Neural-network predictions for real and hypothetical materials.

Na5 Pd1 S6 V1 in No. 36
functional: ML-r2SCAN meta-GGA
K0: 27.5 GPa

Ta2Ti5Nb3C5 in Imma, (110) surface
functional: ML-r2SCAN meta-GGA
work function Φ: 3.93 eV